compound; method; ΔG_seg at grain boundaries [eV]
Mn in the Ir matrix (T = 600 K); ML-r2SCAN meta-GGA; -0.16